Surrogate-model predictions

When Cmcm SrSn(111) on P42/mnm IrO2(110) is calculated with ML-estimated r²SCAN+rVV10, the work of interfacial separation is 2.64 J/m².